Estimates, from a fitted model

# ML-estimated band gap [eV]
NaSi$_2$ (I4$_1$/amd, #141) is 0.9
Al$_{0.96}$Ga$_{0.04}$N is 5.9
BaAg$_{0.4}$Li$_{1.6}$GeSe$_4$ is 2.2
Nd$_{1.88}$Bi$_{0.12}$S$_3$ is 2.3
Ce$_4$Fe(SbS$_5$)$_2$ is 1.2
Br$_2$Ca$_3$Gd$_8$O$_{11}$Sb$_2$ is 2.2
Sr$_{0.15}$Cu$_{1.77}$O$_{0.99}$N$_{0.09}$ is 1.9
Rb$_{0.94}$Ca$_{0.06}$Lu$_7$S$_{11}$ is 2.3